- Al₂InO in R3̄m: ML-r2SCAN volumetric mass density 4.79 g/cm^3
- Pd5Te4 in C2/m: ML-r2SCAN+rVV10 formation enthalpy with spin-orbit coupling -0.29 eV atom⁻¹
- TbCu₄Ga in F4̄3m: ML-r2SCAN ε2^inter(1.5 eV) 65
- La₂YGa₃O₉ in P3c1: ML-r2SCAN κ_min 1.47 W/(m K)
- BaCu2Se2 in I4/mmm: ML-r2SCAN VB1–VB2 splitting 0.004 eV
- MgCdGe₂P₄ in I4̄: ML-r2SCAN+rVV10 and r2SCAN maximum g33 over all directions 10 mV m/N
- IrAuSn₄ in P4/mmm: ML-r2SCAN elastic constant C33 141 GPa
- CrSb₃C₈N₈H₂₀F₂₄ in P1: ML-r2SCAN+rVV10 electron effective mass for density of states calculations 7.1 m0
- Mg3Cr2Si3O12 in Cm: ML-r2SCAN+U bulk-to-shear modulus ratio 2.09
- Li₂TaBi(P₂O₇)₂ in Cc: ML-r2SCAN+U shifted to the HSE06 gap direct-transition absorption coefficient α(589 nm) 0.0 per μm
- Si4SeS7 in Cccm: ML-r2SCAN+rVV10 electron effective mass for density of states calculations 1.31 m0
- C₆H₅K₂NaO₇ (sodium dipotassium citrate) in P1̄, (001) surface, from the bulk band edges: ML-HSE06 electron affinity -0.11 eV
- LiPaCO in R3̄m: ML-r2SCAN me* (∥ ab) 1.37 m0
- Sc₃Ag₂Hf₂ in Cmmm: ML-r2SCAN ε2^inter(0.75 eV) 46.5
- SrPbS₃ in Pnma: ML-r2SCAN+rVV10 average volume per atom 24.4 Å³/atom
- La2MgHfO6 in R-3: ML-r2SCAN me* (∥ ab) 5.4 m0
- Ca₅B₄TeO₁₄ in P4/mnc: ML-r2SCAN vib. free energy (200 K) 80.4 meV atom⁻¹
- BaAgP in P6̄2m: ML-r2SCAN reflectivity (650 nm) 36.7 %
- AgMgInSe₃ in Cm: ML-r2SCAN+rVV10 and r2SCAN highest polar longitudinal optical phonon frequency 322 cm^-1
- LaY₆In₃Ga₅Ir₄ in P4/mmm: ML-r2SCAN ε2^inter(2 eV) 20.4
- K₅Ti₂F₁₃ in Cm, (110) surface, from the bulk band edges: ML-r2SCAN electron affinity 2.76 eV
- Sr₃Si₂O₇ in P2₁/c: ML-r2SCAN estimated volume deformation potential of the minimum direct band gap -5.23 eV
- Y₂ScPtAu₂Hg₃ in Amm2: ML-r2SCAN N(EF) 0.63 per eV per atom
- UPt₂Si₂ in Fmmm: ML-r2SCAN ε2^inter(1.25 eV) 27.6